Sr2CaAl9 [P21] was studied in ML-r²SCAN, where its reflectance (λ = 633 nm) equals 63.3 %.

Within ML-r²SCAN, Dy3Cu4Ge2 [Ama2] is found to have a reflectance (λ = 633 nm) of 51.3 %.

Within ML-r²SCAN, Fe4Co5Sn3F6 [Fm-3m] is found to have a reflectance (λ = 633 nm) of 48.2 %.

La3MgCo [Pm-3m] was studied in ML-r²SCAN, where its reflectance (λ = 633 nm) equals 58.8 %.

SrPt2Ge2 [I4/mmm] was studied in ML-r²SCAN, where its reflectance (λ = 633 nm) equals 58.5 %.

Within ML-r²SCAN, Y4Zn2In5 [P2/m] is found to have a reflectance (λ = 633 nm) of 51.7 %.

Within ML-r²SCAN, Y2MgAu4Zn3 [F-43m] is found to have a reflectance (λ = 633 nm) of 75.9 %.

Cu4GaLi [C2/m] was studied in ML-r²SCAN, where its reflectance (λ = 633 nm) equals 84.3 %.

Sb2S [C2/m] was studied in ML-r2SCAN+rVV10, where its reflectance (λ = 633 nm) equals 56.8 %.

Ti2NbGeC [Cmcm] was studied in ML-r²SCAN, where its reflectance (λ = 633 nm) equals 50.7 %.

La3GaP4 [Pmc21] was studied in ML-r2SCAN+rVV10, where its reflectance (λ = 633 nm) equals 36.2 %.

Ca2Zr4Al6Cu4Rh4Au [Amm2] was studied in ML-r²SCAN, where its reflectance (λ = 633 nm) equals 55.2 %.

Ti2Ba3Si4 [Cmce] was studied in ML-r²SCAN, where its reflectance (λ = 633 nm) equals 43.7 %.

Within ML-r2SCAN+rVV10, Y6SnGa2Te3 [Pm-3m] is found to have a reflectance (λ = 633 nm) of 39.3 %.

BaW4Te12 [Im-3] was studied in ML-r2SCAN+rVV10, where its reflectance (λ = 633 nm) equals 40.3 %.

Mg4Pd3Ni2 [C2/m] was studied in ML-r²SCAN, where its reflectance (λ = 633 nm) equals 63.7 %.

Within ML-r2SCAN+rVV10, Gd4Dy4Sb2Se3S3 [P1] is found to have a reflectance (λ = 633 nm) of 26.3 %.

Yb2NiGe6 [Amm2] was studied in ML-r²SCAN, where its reflectance (λ = 633 nm) equals 59.7 %.

Within ML-r²SCAN, CrCo3Ni12 [P4/mmm] is found to have a reflectance (λ = 633 nm) of 68.7 %.

Ca6Sb3TeS2 [C2/m] was studied in ML-r2SCAN+rVV10, where its reflectance (λ = 633 nm) equals 27.9 %.

Si5Sb10Mo6 [P4/mbm] was studied in ML-r²SCAN, where its reflectance (λ = 633 nm) equals 50.4 %.

Within ML-r²SCAN, SbFePt6 [P4/mmm] is found to have a reflectance (λ = 633 nm) of 62.4 %.

Within ML-r²SCAN, BaNdNi2In4 [C2/m] is found to have a reflectance (λ = 633 nm) of 51.8 %.

LaZn3Ag9 [C2/m] was studied in ML-r²SCAN, where its reflectance (λ = 633 nm) equals 76.4 %.

Y3Mg9Co12Ir [I4mm] was studied in ML-r²SCAN, where its reflectance (λ = 633 nm) equals 58.7 %.

MnRhSn2 [Pnnm] was studied in ML-r²SCAN, where its reflectance (λ = 633 nm) equals 53.5 %.

Sr8Ca4MgZr2Ge9 [Cm] was studied in ML-r²SCAN, where its reflectance (λ = 633 nm) equals 45.1 %.

Within ML-r²SCAN, Hf3Zn3GaNi8Rh8C [I-42d] is found to have a reflectance (λ = 633 nm) of 58.7 %.

Ga2Ni2Sb2Pd3 [P-31m] was studied in ML-r2SCAN+rVV10, where its reflectance (λ = 633 nm) equals 56.7 %.

Y3Ni3Zn [Cmcm] was studied in ML-r²SCAN, where its reflectance (λ = 633 nm) equals 56.5 %.

Mg2Zn [Fd-3m] was studied in ML-r²SCAN, where its reflectance (λ = 633 nm) equals 86.0 %.

Ni9PdGe2 [C2/m] was studied in ML-r²SCAN, where its reflectance (λ = 633 nm) equals 66.8 %.